Surrogate-model predictions

According to estimated r2SCAN+rVV10, hexagonal WN(0001) grown on A15 W(110) has a separation work of 6.66 J m-2.
According to estimated r2SCAN+rVV10, Td-TaIrTe₄(001) grown on hexagonal Sr(0001) has a separation work of 1.22 J m-2.
According to estimated r2SCAN+rVV10, cubic Nb₃Sn(100) grown on bcc Cr(110) has a separation work of 3.42 J m-2.
At the estimated r2SCAN+rVV10 level, D8m V₅Si₃(100) grown on cubic ScAl₃(100) shows a separation work of 3.5 J m-2.
At the estimated r2SCAN+rVV10 level, Fm-3m Fe3Al(111) on F-43m BAs(111)B (remark: this method failed a lab check: work of separation) shows a separation work of 3.31 J m-2.
According to estimated r2SCAN+rVV10, hexagonal SrP(10-10) grown on tetragonal CaO₂(001) has a separation work of 1.94 J m-2.
According to estimated r2SCAN+rVV10, F-43m ZnSe(100) on P-3m1 SrZn2P2(10-11) has a separation work of 0.88 J m-2.
At the estimated r2SCAN+rVV10 level, Pm-3n Nb3Te(110) on Imma Ca3GeO(121) (remark: this method failed a lab check: work of separation) shows a separation work of 1.78 J m-2.